Surrogate-model predictions

ML-estimated HSE06 run on orthorhombic hafnium dioxide (space group #29), (Lu_Hf–Vac_O) defect complex finished: Eb (Lu_Hf′ + Vac_O^• ⇌ (Lu_Hf-Vac_O)^×, energy released on pairing) = 0.51 eV
ML-estimated HSE06 run on 4H-SiC (space group P63mc), Ru on Si's site next to interstitial vanadium (V, which isn't a vacancy) finished: Eb (Ru_Si′ + vanadium_i^× ⇌ (Ru_Si-vanadium_i)′, energy released on pairing) = 1.76 eV
ML-estimated HSE06 run on elemental silicon, (S_Si–Co_i) defect complex finished: Eb (Fermi level at the valence band maximum, energy released on pairing) = -0.55 eV
ML-predicted HSE06 run on alpha-aluminium oxide (space group #167), (Se_O–H_i) defect complex finished: Eb (Se_O^× + H_i^• ⇌ (Se_O-H_i)^•, energy released on pairing) = 0.54 eV